Estimates, from a fitted model

So the ML-estimated direct band gap of Ag3S4 is 0.74 eV.